Estimates from a network trained on simulations for real and hypothetical materials (not calculations)

Calculations on a neutral O vacancy (VO) in Ra$_{2}$InTaO$_{6}$ (R3m, no. 160) (O-rich) with ML-r²SCAN yield a defect formation enthalpy ΔH$_{f}$ of 4.99 eV.
With ML-r²SCAN+rVV10, we obtain for K2NiSb2 (Cmcm) a compression modulus of 23.1 GPa.
With ML-r²SCAN+rVV10, we obtain for CaYSc$_{3}$Sb$_{7}$ (Cmmm, no. 65) a plasma frequency of 4.12 eV.
With ML-r²SCAN, we obtain for HfSc$_{3}$Si$_{5}$Pt (C2/m, no. 12) a formation energy from the elements of -0.85 eV atom⁻¹.
With ML-r²SCAN, we obtain for amorphous Si$_{0.7}$Zr$_{0.2}$B$_{0.1}$O$_{1.95}$ (remark: a learned potential made the glass) a static relative permittivity ε$_{r}$ of 5.56.
Calculations on ML SnSe/CoSi$_{2}$(111) with ML-r²SCAN+rVV10 with HSE06 band edges (remark: this method failed a lab check) yield an E$_{c}$ − E$_{F}$ at the interface of 1.02 eV.
Calculations on BaCdIn (C2/m) with ML-r²SCAN yield a plasma energy ħω_p (r2SCAN) of 3.06 eV.
Calculations on a neutral Na vacancy (VNa) in Na$_{2}$HgSnS$_{4}$ (I$\bar{4}$, no. 82) (Na-rich) with ML-r²SCAN yield a defect formation enthalpy ΔH$_{f}$ of 3.42 eV.